Surrogate-model predictions

monoclinic HfO2 (P21/c), Ba on Hf's site next to Re on Hf's site by ML-estimated HSE06 → complex binding energy for Ba_Hf[-2] + Re_Hf[+3] → (Ba_Hf-Re_Hf)[+1] (positive if bound) 1.8 eV